Approximate values: calculated results with some random noise added.

Method: approximate DFT (r2SCAN); property: diffusion activation energy Q; structure: vacancy-assisted diffusion of substitutional Ga on W sites in bcc wolfram (Im-3m); value: about 5.5 eV.
Going by approximate r²SCAN (VASP, unrelaxed, cutoff ev: 450, datasets: semicore, k points: 6), the change in electron Schottky barrier height for Ga substituting for Si in plane 2 (site 2, 4 Si neighbors) at the a-Ti0.33Si0.67/Si interface, sample 4 should be about 0.47 eV.
As for C2/c Y2GeO5(20-1) on Fd-3m Si(110), the electron barrier from Si into Y2GeO5 with approximate r²SCAN+rVV10 with HSE06 band edges comes out at about 1.34 eV.
With exchange and correlation described by approximate DFT (r2SCAN), the interfacial segregation energy (Si bulk reference) for interstitial Cu at the Ge/Si(001) interface (0.84 x 10^14 cm^-2) (remark: another sort of site lies lower) is 0.04 eV.
The approximate PBE0 functional places the transition level ε(0/+) measured from the VBM for the Ag–vacancy complex (Ag_Zn–V_Zn) in wurtzite zinc monoxide (P6_3mc) at 0.8 eV.
For the hole barrier from WSSe into Mo0.5W0.5Se2 of a vertical MoxW1−xSe2 (x = 0.5)/WSSe heterostructure of monolayers (remark: this method failed a lab check: barrier for holes), approximate r²SCAN+rVV10 with HSE06 band edges yields -0.1 eV.
For an interstitial O atom at the Si0.5Ge0.5-on-Ge(001) interface (0.78 x 10^14 cm^-2) (remark: the alloy is an ordered stand-in), the approximate DFT (r2SCAN) impurity segregation energy (interface minus bulk Si0.5Ge0.5) is 0.02 eV.
The approximate hybrid DFT (HSE06) data give the complex binding energy (isolated defects minus complex) for neutral defects for a vacancy of O next to a vacancy of O in rhombohedral LaAlO3 (R-3c) as 0.5 eV.
The table lists the approximate hybrid DFT (HSE06) complex binding energy (isolated defects minus complex) for p-type limit, E_F = E_v for the W–vacancy complex (W_Mo–V_Mo) in 2H-moly disulfide (P6_3/mmc) as 0.06 eV.
